Estimated by a model fitted to DFT

crystal & space group & case & method & remark & result \\
\hline
wurtzite AlN & P63mc & Ba on the Al sublattice in the first coordination shell of one S atom in place of a host N atom & ML-predicted HSE06 & shallow levels aren't counted & (+2/+1) level measured from the valence band maximum 0.67 eV \\
monoclinic ZrO2 & P21/c & complex of substitutional gallium on the zirconium sublattice and a zirconium atom at an interstitial site & surrogate HSE06 & - & binding energy of the neutral pair 5.14 eV \\
Al2O3 & R-3c & migration of interstitial Cr, corundum, charge +2 & ML-predicted r2SCAN & - & rate-limiting migration barrier 3.79 eV \\
4H-SiC & P63mc & O occupying one C site with Cl occupying one C site as its nearest neighbour & estimated HSE06 & - & binding energy for E_F pinned at the valence band's top -2.2 eV \\
monoclinic HfO2 & P21/c & Be interstitial and As on the O sublattice on neighbouring sites & estimated HSE06 & - & binding energy for As_O(-1) + Be_i(+2) → As_O–Be_i(+1) 1.19 eV \\
alpha-quartz SiO2 & P3221 & V_O-Cr_i pair & surrogate HSE06 & shallow levels aren't counted & transition level for +4/+2 relative to the VBM 0.64 eV \\
wurtzite GaN & - & 1NN complex of a single Ga vacancy with the Y_Ga substitutional defect & estimated HSE06 & - & binding energy (attraction positive) for Y_Ga(0) + v_Ga(+1) → Y_Ga–v_Ga(+1) 0.46 eV \\